{"formula": "MnTbGe", "sg": "Pnma, orthorhombic", "xc": "ML-r²SCAN", "remark": "4f levels left out", "estimated Eg [eV]": 0.00}
{"formula": "Ga₉Mg₃As₁₁", "sg": "R3m, rhombohedral", "case": "As_Mg", "xc": "ML-HSE", "remark": "further charges may be stable", "donor level (+/0) above Ev [eV]": 0.98}
{"formula": "MgSc4GaGe2", "sg": "P-3m1", "xc": "ML-r²SCAN", "estimated Eg [eV]": 0.00}
{"formula": "(110)-oriented Sr₉Ge₄O surface", "sg": "I4/m, tetragonal", "case": "from the bulk band edges", "xc": "ML-HSE", "ionization potential (IP) [eV]": 2.37}
{"formula": "PtAg₄F", "sg": "P1̄, triclinic", "xc": "ML-HSE", "estimated Eg [eV]": 0.00}
{"formula": "cubic LiCl (100) grown on t-HfO₂ (101)", "xc": "ML-r²SCAN+rVV10 with HSE06 band edges", "valence-band offset (LiCl minus HfO₂) [eV]": 0.06}
{"formula": "amorphous Si38Ge33Al23Zr6 oxide", "xc": "ML-r²SCAN with HSE06's shift", "remark": "a learned potential made the glass; this method failed a lab check", "estimated optical band gap (Tauc) [eV]": 5.43}
{"formula": "Au (001) on top of NbO (110)", "xc": "ML-r²SCAN+rVV10", "remark": "this method failed a lab check", "ideal work of separation (W_sep) [J m-2]": 2.76}
{"formula": "MoMgSn₂O₆", "sg": "I4/m, tetragonal", "xc": "ML-r²SCAN", "static εr": 47.5}
{"formula": "a-SiO₂/crystalline Ta₃Lu interface", "xc": "ML-r²SCAN", "remark": "a learned potential made the glass", "work of separation W_sep without relaxation [J m-2]": 3.16}
{"formula": "PbSnO₃/Ba₀.₅Sr₀.₅Hf₀.₂₅Ti₀.₇₅O₃ heterojunction, strained to La₀.₅Y₀.₅Al₀.₂₅Lu₀.₇₅O₃ (001)", "xc": "an ML model of a dielectric-dependent hybrid+SOC", "remark": "this method failed a lab check", "valence-band offset (PbSnO₃ minus Ba₀.₅Sr₀.₅Hf₀.₂₅Ti₀.₇₅O₃) [eV]": 0.38}
{"formula": "Pnma Sr3GeO(100) on I-42d CuGaSe2(110), fit 2", "xc": "ML-r²SCAN+rVV10 with HSE06 band edges", "valence-band offset (Sr₃GeO minus CuGaSe₂) [eV]": 0.90}
{"formula": "amorphous Hf59Al35Nb6 oxide", "xc": "ML-r²SCAN", "remark": "a learned potential made the glass", "static k value": 16.1}
{"formula": "(100)-oriented eta-carbide-type Rh₂Zr₄O surface", "xc": "ML-r²SCAN", "surface formation energy [J m-2]": 2.00}
{"formula": "AlTaLi₂", "sg": "F4̄3m, cubic", "case": "single Li ↔ Ta site swap, charge: 0", "xc": "ML-r²SCAN", "swap energy ΔE_swap for two nearby atoms [eV]": 0.42}
{"formula": "Be₃ZnSe₄", "sg": "Pmn2₁, orthorhombic", "xc": "ML-r²SCAN+rVV10", "bulk modulus K [GPa]": 78}